These calculated values have been blurred a little, so none is exact

approximate DFT-HSE06 run on alpha-alumina, Ge_{Al}-V_{Al} complex (remark: Ge_Al–v_Al can rearrange into a lower defect; v_Al can rearrange into a lower defect) finished: association energy for neutral pair from neutral constituents (positive if bound) = 5.14 eV
approximate DFT-HSE06 run on hafnon (hafnium silicate), P_{Si}-Si_{Hf} complex finished: association energy for P_{Si}^+1 + Si_{Hf}^-1 ⇌ (P_{Si}–Si_{Hf})^0 (positive if bound) = 0.73 eV
approximate DFT-HSE06 run on quartz (silica) in P3221, trigonal, C_{Si}-Ga_{Si} complex finished: association energy for C_{Si}^0 + Ga_{Si}^0 ⇌ (C_{Si}–Ga_{Si})^0 (positive if bound) = 1.1 eV
approximate DFT-HSE06 run on monoclinic HfO2 in P21/c, Al on Hf's site next to interstitial Li finished: association energy for neutral pair from neutral constituents (positive if bound) = 5.94 eV
approximate DFT-HSE06 run on wurtzite GaN in P63mc, Be on Ga's site next to Li on Ga's site (remark: the host may rearrange around Be_Ga–Li_Ga(+1)) finished: association energy for Fermi level at the valence band maximum (positive if bound) = 1.02 eV
approximate DFT-HSE06 run on 3C-SiC in F-43m, B on C's site next to P on Si's site finished: association energy for neutral pair from neutral constituents (positive if bound) = 3.12 eV
approximate DFT-HSE06 run on silicon, As_{Si}-Si_{i} complex finished: association energy for Fermi level at the valence band maximum (positive if bound) = -0.99 eV
approximate DFT-HSE06 run on beta-Ga2O3 in C2/m, Li on Ga's site next to Sn on Ga's site finished: association energy for Fermi level at the host's own trapped hole's level (positive if bound) = 0.08 eV